Surrogate-model predictions

surrogate r²SCAN+rVV10 run on Pm-3n W(110) on Pm-3m ScF3(110) (remark: this method failed a lab check: work of separation) finished: interface separation energy = 1.03 J/m2
surrogate r²SCAN+rVV10 run on Cr(110) [Im-3m]/MoC(11-20) [P-6m2] interface finished: interface separation energy = 4.47 J/m2
surrogate r²SCAN+rVV10 run on GeO₂(110) (rutile type) with a Sc(0001) overlayer (remark: this method failed a lab check: a work of adhesion's change between two substrates) finished: work of interfacial separation per unit area = 3.59 J/m2
surrogate r²SCAN+rVV10 run on rhenium diboride-type ReB₂(10−10) with a Cr(110) overlayer (remark: this method has passed no lab check, and failed one on pairs that react) finished: work of interfacial separation per unit area = 5.34 J/m2
surrogate r²SCAN+rVV10 run on MnP-type IrSi(011) with a Ga(010) overlayer (remark: this method has passed no lab check, and failed one on pairs that react) finished: work of interfacial separation per unit area = 2.42 J/m2
surrogate r²SCAN+rVV10 run on Ru(10-10) [P6₃/mmc]/BaCu₂Se₂(100) [Pnma] interface (remark: this method failed a lab check: work of separation) finished: interface separation energy = 2.9 J/m2
surrogate r²SCAN+rVV10 run on ZnCr₂O₄(110) [Fd-3m]/La₂O₃(0001) [P-3m1] interface finished: interface separation energy = 1.38 J/m2
surrogate r²SCAN+rVV10 run on Ta₂B(001) [I4/mcm]/ZnRh₂O₄(100) [Fd-3m] interface (remark: this method failed a lab check: work of separation) finished: interface separation energy = 6.17 J/m2
surrogate r²SCAN+rVV10 run on Cmcm TiSi2(021) on Pm-3m LaPb3(110) finished: interface separation energy = 1.68 J/m2
surrogate r²SCAN+rVV10 run on Fm-3m Pt(111) on Fm-3m Co(100) finished: interface separation energy = 5.11 J/m2
surrogate r²SCAN+rVV10 run on Cr(100) [Im-3m]/Sr(10-11) [P6₃/mmc] interface finished: interface separation energy = 1.43 J/m2
surrogate r²SCAN+rVV10 run on In(101) on V2O5(001) (shcherbinaite structure) (remark: this method failed a lab check: a work of adhesion's change between two substrates) finished: work of interfacial separation per unit area = 0.85 J/m2
surrogate r²SCAN+rVV10 run on orthorhombic perovskite-type SrSnO₃(001) with a Rh(001) overlayer (remark: this method failed a lab check: a work of adhesion's change between two substrates) finished: work of interfacial separation per unit area = 2.34 J/m2
surrogate r²SCAN+rVV10 run on Pt(111) [Fm-3m]/TiAl(001) [P4/mmm] interface finished: interface separation energy = 6.34 J/m2
surrogate r²SCAN+rVV10 run on Zr-terminated orthorhombic perovskite-type SrZrO₃(010) with a Ru(0001) overlayer (remark: this method failed a lab check: a work of adhesion's change between two substrates) finished: work of interfacial separation per unit area = 1.7 J/m2
surrogate r²SCAN+rVV10 run on IrF₃(01-12) [R-3c]/TaON(100) [P2₁/c] interface finished: interface separation energy = 2.17 J/m2
surrogate r²SCAN+rVV10 run on ScTe(10-10) [P6₃/mmc]/ZnSe(111)A [F-43m] interface (remark: this method failed a lab check: work of separation) finished: interface separation energy = 0.63 J/m2
surrogate r²SCAN+rVV10 run on ZrGe(001) [Pnma]/Co₂MnSi(110) [Fm-3m] interface finished: interface separation energy = 2.88 J/m2
surrogate r²SCAN+rVV10 run on W₂B(211) [I4/mcm]/NaYS₂(10-14) [R-3m] interface (remark: this method failed a lab check: work of separation) finished: interface separation energy = 1.62 J/m2
surrogate r²SCAN+rVV10 run on Co₂B(101) [I4/mcm]/PbF₂(110) [Fm-3m] interface (remark: this method failed a lab check: work of separation) finished: interface separation energy = 1.01 J/m2
surrogate r²SCAN+rVV10 run on Pt₂B(0001) [P6₃/mmc]/Cu₃Au(100) [Pm-3m] interface finished: interface separation energy = 4.2 J/m2
surrogate r²SCAN+rVV10 run on VB(010) [Cmcm]/Nb₃Te(110) [Pm-3n] interface finished: interface separation energy = 5.31 J/m2
surrogate r²SCAN+rVV10 run on Y₄C₅(010) [Pbam]/RhSi(111) [P2₁3] interface finished: interface separation energy = 3.35 J/m2
surrogate r²SCAN+rVV10 run on P4/mmm Ba2Nb5O9(001) on Fm-3m SrF2(110) (remark: this method failed a lab check: work of separation) finished: interface separation energy = 0.93 J/m2
surrogate r²SCAN+rVV10 run on PtSi(101) [Pnma]/KN₃(112) [I4/mcm] interface (remark: this method failed a lab check: work of separation) finished: interface separation energy = 0.54 J/m2
surrogate r²SCAN+rVV10 run on Ti₃B₄(001) [Immm]/InGaO₃(10-10) [P6₃/mmc] interface (remark: this method failed a lab check: work of separation) finished: interface separation energy = 2.27 J/m2
surrogate r²SCAN+rVV10 run on MgPd(111) [Pm-3m]/RbSmO₂(10-14) [R-3m] interface (remark: this method failed a lab check: work of separation) finished: interface separation energy = 0.93 J/m2
surrogate r²SCAN+rVV10 run on BAs(100) [F-43m]/AuI(001) [P4₂/ncm] interface finished: interface separation energy = 0.34 J/m2
surrogate r²SCAN+rVV10 run on Ti₂AlC(0001) [P6₃/mmc]/NiSb(0001) [P6₃/mmc] interface finished: interface separation energy = 4.15 J/m2
surrogate r²SCAN+rVV10 run on Al₄CO₄(110) [Cmc2₁]/Fe₂O₃(0001) [R-3c] interface finished: interface separation energy = 1.62 J/m2
surrogate r²SCAN+rVV10 run on ZrB₂(0001) [P6/mmm]/Fe(110) [Im-3m] interface finished: interface separation energy = 5.13 J/m2
surrogate r²SCAN+rVV10 run on B(01-12) [R-3m]/RbBr(100) [Fm-3m] interface finished: interface separation energy = 0.6 J/m2